Machine-learning estimates, not calculations

{"compound": "PbS(100) (Fm-3m)/CoF2(100) (P4_2/mnm)", "method": "ML-predicted r2SCAN+rVV10", "work of separation [J/m²]": 0.38}
{"compound": "Ta5Si3(101) (I4/mcm)/Mo5Si3(101) (I4/mcm)", "method": "ML-predicted r2SCAN+rVV10", "work of separation [J/m²]": 6.01}
{"compound": "CaSe(100) (Fm-3m)/Ag3PO4(100) (P-43n)", "method": "ML-predicted r2SCAN+rVV10", "work of separation [J/m²]": 1.32}
{"compound": "Cr3C(010) (Pnma)/Ge(111) (Fd-3m)", "method": "ML-predicted r2SCAN+rVV10", "remark": "this method failed a lab check: work of separation", "work of separation [J/m²]": 3.87}
{"compound": "NbP(103) (I4_1md)/W(111) (Im-3m)", "method": "ML-predicted r2SCAN+rVV10", "work of separation [J/m²]": 3.63}
{"compound": "ZrSi2(010) (Cmcm)/TmTl(110) (Pm-3m)", "method": "ML-predicted r2SCAN+rVV10", "work of separation [J/m²]": 2.57}
{"compound": "Fm-3m RbF(100) on Fm-3m Li2S(110)", "method": "ML-predicted r2SCAN+rVV10", "work of separation [J/m²]": 0.48}
{"compound": "Sn(101) (I4_1/amd)/BaMg2As2(10-11) (P-3m1)", "method": "ML-predicted r2SCAN+rVV10", "remark": "this method failed a lab check: work of separation", "work of separation [J/m²]": 0.71}
{"compound": "Pnma Ca2Sn(100) on P63mc BeO(10-10)", "method": "ML-predicted r2SCAN+rVV10", "work of separation [J/m²]": 0.91}
{"compound": "YH2(111) (Fm-3m)/YCuO2(11-20) (P6_3/mmc)", "method": "ML-predicted r2SCAN+rVV10", "remark": "this method failed a lab check: work of separation", "work of separation [J/m²]": 1.25}
{"compound": "PtGe2(110) (Pnnm)/ZnTe(100) (F-43m)", "method": "ML-predicted r2SCAN+rVV10", "remark": "this method failed a lab check: work of separation", "work of separation [J/m²]": 0.66}
{"compound": "Pm-3m FeCo(110) on P21/c As2S3(010)", "method": "ML-predicted r2SCAN+rVV10", "remark": "this method failed a lab check: work of separation", "work of separation [J/m²]": 2.28}
{"compound": "Fm-3m PrH2(111) on Fm-3m PtIn2(111)", "method": "ML-predicted r2SCAN+rVV10", "work of separation [J/m²]": 1.32}
{"compound": "W(110) (Im-3m)/Cs2P3(111) (Fmmm)", "method": "ML-predicted r2SCAN+rVV10", "remark": "this method failed a lab check: work of separation", "work of separation [J/m²]": 1.45}
{"compound": "Immm LiC(101) on P-3m1 La2O2Se(01-11)", "method": "ML-predicted r2SCAN+rVV10", "work of separation [J/m²]": 0.93}
{"compound": "Ba3As2O8(01-12) (R-3m)/Ge(100) (Fd-3m)", "method": "ML-predicted r2SCAN+rVV10", "work of separation [J/m²]": 0.68}
{"compound": "MoO2(001) (P4_2/mnm)/K2PtCl4(001) (P4/mmm)", "method": "ML-predicted r2SCAN+rVV10", "remark": "this method failed a lab check: work of separation", "work of separation [J/m²]": 0.42}
{"compound": "Ti8Se3(001) (C2/m)/Na2O(110) (Fm-3m)", "method": "ML-predicted r2SCAN+rVV10", "remark": "this method failed a lab check: work of separation", "work of separation [J/m²]": 1.73}
{"compound": "Fm-3m Pd(110) on Pnnm CaBr2(110)", "method": "ML-predicted r2SCAN+rVV10", "remark": "this method failed a lab check: work of separation", "work of separation [J/m²]": 0.75}
{"compound": "P4mm BaTiO3(110) on P-4m2 InGaP2(100) [zincblende (110)]", "method": "ML-predicted r2SCAN+rVV10", "work of separation [J/m²]": 1.21}
{"compound": "V3Si(110) (Pm-3n)/ScGe(010) (Cmcm)", "method": "ML-predicted r2SCAN+rVV10", "work of separation [J/m²]": 3.09}
{"compound": "R-3m Pt2Te3(0001) on P63/mmc LaSeF(0001)", "method": "ML-predicted r2SCAN+rVV10", "remark": "this method failed a lab check: work of separation", "work of separation [J/m²]": 0.5}
{"compound": "Sr2Nb5O9(001) (P4/mmm)/BaNb7O9(001) (P4/mmm)", "method": "ML-predicted r2SCAN+rVV10", "work of separation [J/m²]": 2.56}
{"compound": "CuSe2(010) (Pnnm)/BaCl2(001) (Pnma)", "method": "ML-predicted r2SCAN+rVV10", "remark": "this method failed a lab check: work of separation", "work of separation [J/m²]": 0.27}
{"compound": "I4/mcm Zr2Ni(211) on Fm-3m Ca(100)", "method": "ML-predicted r2SCAN+rVV10", "work of separation [J/m²]": 1.86}
{"compound": "PbTiO3(100) (Pm-3m)/LiF(100) (Fm-3m)", "method": "ML-predicted r2SCAN+rVV10", "work of separation [J/m²]": 1.31}
{"compound": "SrHfO3(101) (Pnma)/CdS(100) (F-43m)", "method": "ML-predicted r2SCAN+rVV10", "work of separation [J/m²]": 1.13}
{"compound": "ScGe(111) (Cmcm)/Mo2N(001) (I4_1/amd)", "method": "ML-predicted r2SCAN+rVV10", "work of separation [J/m²]": 2.75}
{"compound": "Y(0001) on a LiNbO3(11−20) substrate", "method": "ML-predicted r2SCAN+rVV10", "remark": "this method failed a lab check: a work of adhesion's change between two substrates", "work of separation [J/m²]": 2.51}
{"compound": "KBrO3(11-20) (R3m)/BaNb2O6(010) (C222_1)", "method": "ML-predicted r2SCAN+rVV10", "work of separation [J/m²]": 0.71}
{"compound": "La(001) on a Ti-terminated Ti5Si3(10−11) substrate", "method": "ML-predicted r2SCAN+rVV10", "remark": "this method has passed no lab check, and failed one on pairs that react", "work of separation [J/m²]": 2.56}
{"compound": "Sr2Nb2O7(010) (Cmc2_1)/ZnS(100) (F-43m)", "method": "ML-predicted r2SCAN+rVV10", "work of separation [J/m²]": 0.73}